Estimated by a model fitted to DFT

* hexagonal La2O3, nearest-neighbor pair of Si at a La site and Sb replacing a La atom: estimated HSE06 fixed-charge binding energy for Sb_La(-2) + Si_La(-1) → Sb_La–Si_La(-3) 0.58 eV
* monoclinic HfO2, extra O atom between lattice sites immediately neighbouring one Br atom in place of a host O atom: surrogate HSE06 charge-neutral pair binding energy 3.28 eV
* bixbyite In2O3 (Ia-3), Be on the In site paired with a Fe_i interstitial: estimated HSE06 (remark: shallow levels aren't counted) +3/+2 level, VBM-referenced 0.55 eV
* zinc-blende GaP (F-43m), La_Ga-Li_Ga pair: surrogate HSE06 (remark: shallow levels aren't counted) transition level above valence band (0/-1) 0.34 eV
* rock-salt MgO, Zn_Mg-V_Mg pair: estimated HSE06 binding energy (positive if they attract) (Fermi level at the valence band's top) 0.27 eV
* In0.5Ga0.5As, with In and Ga in alternate (001) planes (the real alloy is mostly random), Hf interstitial in the +2 charge state: estimated r2SCAN rate-limiting migration barrier 1.15 eV
* romarchite (SnO), nearest-neighbor pair of a Li interstitial and a W atom occupying a Sn site: ML-HSE06 binding energy (positive if they attract) (W_Sn(+2) + Li_i(+1) → W_Sn–Li_i(+3)) -0.4 eV
* theta-Al2O3, Zr on Al's site next to interstitial N: estimated HSE06 binding energy at E_F = mid-gap 1.46 eV
* BAs, -1 state of C_int, zinc-blende: surrogate r2SCAN energy barrier for diffusion (excluding formation) 1.19 eV
* wurtzite GaN, Cl-on-N substitution immediately neighbouring O occupying one N site: ML-estimated HSE06 charge-conserving binding energy for Cl_N(+2) + O_N(+1) → Cl_N–O_N(+3) -0.82 eV
* CdTe (No. 216), interstitial vanadium diffusion, zinc-blende, neutral charge state: ML-estimated DFT-HSE06 migration barrier 0.84 eV
* 2H-MoS2 (P63/mmc), nearest-neighbor pair of substitutional titanium on the molybdenum sublattice and an indium atom occupying a molybdenum site: ML-HSE06 neutral-state association energy 0.13 eV
* α-quartz SiO2 (P3221), one Na atom in an interstitial position next to a single Cd atom replacing Si: estimated HSE06 binding energy of the neutral pair 7.3 eV
* zinc-blende GaAs, nearest-neighbour pair of a vacancy on the As sublattice and substitutional Al on the Ga site: ML-HSE06 binding energy (positive if they attract) (Al_Ga(0) + v_As(+1) → Al_Ga–v_As(+1)) 0.21 eV
* Hf0.5Zr0.5O2 in hafnia's polar orthorhombic form, with Hf and Zr in alternate (001) planes, indium at a zirconium site beside a Cu_Hf substitution: ML-predicted HSE06 (remark: shallow levels aren't counted) +1/0 ionization level above the VBM 0.53 eV
* Si2N2O (Cmc21), Ca on Si's site next to I on O's site: estimated HSE06 binding energy (positive if they attract) (Ca_Si(0) + I_O(+1) → Ca_Si–I_O(+1)) 2.82 eV
* wurtzite AlN (P63mc), niobium atom occupying an aluminum site next to tantalum replacing an aluminum atom: surrogate HSE06 defect-pair binding energy for Nb_Al(0) + Ta_Al(+1) → Nb_Al–Ta_Al(+1) 0.98 eV
* bixbyite Sc2O3, H_i-N_i pair: surrogate HSE06 energy gain upon H_i(+1) + N_i(+3) → H_i–N_i(+4) -0.41 eV
* SiC (F-43m), -1 state of Au_Si–V_Si pair, 3C: surrogate HSE06 migration enthalpy 4.41 eV
* rutile SnO2, N-on-O substitution in the first coordination shell of substitutional N on the O site: ML-predicted HSE06 (remark: shallow levels aren't counted) transition level above valence band (+2/0) 1.85 eV
* monoclinic ZrO2, Zn_Zr-O_i complex: surrogate HSE06 (remark: shallow levels aren't counted) +2/+1 thermodynamic level (from VBM) 0.84 eV
* h-BN, Cl on N's site next to Si on B's site: ML-estimated HSE06 pair binding energy for a Fermi level at the valence band's top -1.67 eV
* bulk 2H-WS2, first-neighbour pair formed by a single Mn atom replacing W and a single La atom replacing W: ML-predicted HSE06 (remark: shallow levels aren't counted) 0/-1 charge-state transition energy above the VBM 0.57 eV
* Ir (Fm-3m), B atom at an interstitial site, fcc: ML-estimated r2SCAN migration barrier 1.31 eV